Rough figures, taken from calculations and perturbed at random.

We consider a C_N center in aluminum nitride, for which the approximate HSE (+/0) level relative to the valence band maximum is about 1.0 eV.
Based on approximate HSE, the (−/2−) level relative to the valence band maximum for Ca on Zr's site next to Nb on Zr's site in monoclinic ZrO2 (P21/c) is estimated at about 4.5 eV.
For a system consisting of the Mg_Zr–F_i complex in m-zirconium dioxide (remark: Mg_Zr–F_i(-1) can rearrange into a lower defect; Mg_Zr–F_i can rearrange into a lower defect), the approximate HSE (−/3−) level relative to the valence band maximum is 2.3 eV.
Question: For the Ga_Hf–Ga_Hf complex in ordered Hf0.5Zr0.5O2 (Pc, ordered alloy) (remark: the host may rearrange around Ga_Hf–Ga_Hf(+1); a lower state of Ga_Hf–Ga_Hf(+1) may be missing; the host may rearrange around Ga_Hf–Ga_Hf(0)), what is the (+/0) level relative to the valence band maximum in approximate HSE? Answer: about 0.26 eV.
The approximate PBE0 number for the (3−/4−) level relative to the valence band maximum of Si on N's site next to a vacancy of N in β-Si3N4 (P63/m) (remark: Si_N–v_N(-4) may not be converged; at or just beyond a band edge in HSE06) is 5.65 eV.
Note that the approximate PBE0 (+/0) level relative to the valence band maximum for the F_O–V_La complex in rhombohedral LAO (R-3c) is 0.60 eV.
The approximate r²SCAN prediction for the (2+/+) level relative to the valence band maximum of As on B's site next to As on B's site in cubic BAs (F-43m) is about 0.6 eV.
For the N_O–V_O complex in hexagonal lanthana (P-3m1) (remark: a level of N_O–v_O may be missing), the (0/−) level relative to the valence band maximum expected from approximate r²SCAN is 4.0 eV.
